Predictions of a model fitted to DFT.

We ran ML-r²SCAN+rVV10 on a film of hexagonal Nb₂AlC (0001) on orthorhombic PbZrO₃ (001) (remark: this method failed a lab check) and found that its work of separation is 2.4 J/m².

When a film of rhombohedral RbLuSe₂ (0001) on cubic InAs (110) is calculated with ML-r²SCAN+rVV10 (remark: this method failed a lab check), the work of separation is 0.3 J/m².

We ran ML-r²SCAN+rVV10 on Pm-3m Ba3SnO(100) on P63/mmc La(0001) (remark: this method failed a lab check) and found that its work of separation is 1.4 J/m².

When a film of orthorhombic Cu₃Ge (001) on tetragonal AlInAs₂ (100) [zincblende (110)] is calculated with ML-r²SCAN+rVV10 (remark: this method failed a lab check), the work of separation is 1.2 J/m².